Source of all values: a machine-learned model estimating the named method's output, not calculations or measurements. Some random noise has been added.

Our surrogate DFT-HSE06 estimate of the pairing energy (neutral pair from neutral constituents, > 0 is attractive) for a substitutional P atom neighboring a Cu interstitial in silicon-I is 0.27 eV.
Checked the surrogate DFT-HSE06 overall binding energy for a vacancy decorated with one C and two Sb on adjacent substitutional sites in Ge (remark: all defects neutral) and got 3.5 eV.
Within the surrogate DFT-r2SCAN approximation, the relaxed work of separation for In (101)/TiSi2 (010) (C54 type) with magnesium at 8.6 atoms per nm² between film and substrate (remark: not checked against measurements) takes the value 1.4 J/m².
The surrogate DFT-r2SCAN result for the interface segregation energy (lowest-energy interface site minus semiconductor bulk site) of the beryllium-on-Si substitution at the buried interface of a-Ta0.6Si0.4O2.3-covered Si (100) (remark: an idealized interface; a learned potential made the glass) is -0.5 eV.
Here the binding energy (positive if they attract) (between neutral defects) for the complex formed by fluorine substituting for arsenic and nickel substituting for boron (F_{As}–Ni_{B}) in zinc-blende boron arsenide is given by surrogate DFT-HSE06 as 1.75 eV.
For the segregation energy (dopant energy at the best interface site minus that inside the semiconductor) of an interstitial fluorine atom at the interface of ZrSi2 on SiGe (110) (remark: an idealized interface), surrogate DFT-r2SCAN yields -0.96 eV.
Turning to the Mg–Mn complex (Mg_{Si}–Mn_{Si}) in zinc blende Si0.5Ge0.5 (F-43m, an ordered alloy), the surrogate DFT-HSE06 binding energy for neutral defects (isolated defects minus complex) amounts to about 0.5 eV.
The entry for a pair made of boron in an interstitial position and substitutional indium on the silicon site in zinc-blende SiGe (an ordered alloy) records the surrogate DFT-HSE06 binding energy (positive if they attract) (between neutral defects) as 1.3 eV.
We report the surrogate r2SCAN+rVV10 work of adhesion (energy per area to part the interface into relaxed surfaces, leaving the impurity where the energy is lower) for Pb (001) in contact with Sn-terminated 211 MAX-structured Zr2SnC (0001) across an interface containing zirconium impurities at 4.4e14 cm⁻² (remark: this method has passed no lab check, and failed one on pairs that react) as 2.1 J/m².
For rutile-structured SnO2 (100) coated with Ag (111), with 6.6 atoms of chlorine per square nanometre at the boundary (remark: not checked against measurements), surrogate DFT-r2SCAN gives the relaxed separation work (lower of the values for leaving the impurity on the film or on the substrate) as about 0.03 J/m².
Question: For a nearest-neighbor Al_i–Hf_Ga pair in wurtzite GaN, what is the binding energy E_b (neutral pair from neutral constituents, positive if bound) in surrogate DFT-HSE06? Answer: about 0.1 eV.
We consider the (La_Si + Zr_i) complex in zinc-blende Si0.5Ge0.5 (F-43m, cubic, atomically ordered alloy), for which the surrogate DFT-HSE06 pair binding energy (positive if bound) for neutral pair from neutral constituents is about 2.0 eV.
If surrogate DFT-r2SCAN is used for Ti (0001) in contact with rutile-structured ZnF2 (100) across an interface containing 0.80 ML of sulfur (remark: not checked against measurements), the resulting relaxed work of separation is 0.56 J/m².
The surrogate DFT-HSE06 data give the pair binding energy (neutral defects, isolated defects minus complex) for the nickel–lanthanum complex (NiSi–LaSi) in diamond cubic elemental silicon (Fd-3m, #227) as about 2.1 eV.
Evaluating the dopant segregation energy (positive if the dopant prefers the semiconductor interior to every interface site) for substitutional tellurium on the Si site placed at the CaGe2 (CaSi2 type)-on-Si (111) interface (remark: an idealized interface) with surrogate DFT-r2SCAN gives -1.5 eV.
For a pair made of a Nb interstitial and a substitutional As impurity at the O site in cuprite red copper oxide, surrogate DFT-HSE06 gives the E_bind (neutral pair from neutral constituents, positive means attraction) as 1.0 eV.
At the surrogate r2SCAN+rVV10 level, the relaxed work of separation (cost per unit area of detaching the film, with the impurity on the more favourable face) for TiO2-terminated cubic perovskite-structured SrTiO3 (001) covered first with oxygen at 1/4 monolayer coverage and then with Au (111) (remark: this method failed a lab check: a work of adhesion's change between two substrates) is 0.98 J/m².
For Pt (111)/rhombohedral oxyfluoride-structured YOF (0001) with sulfur at a coverage of 1/4 ML between film and substrate (remark: not checked against measurements), surrogate DFT-r2SCAN gives the relaxed work of adhesion as 0.1 J/m².
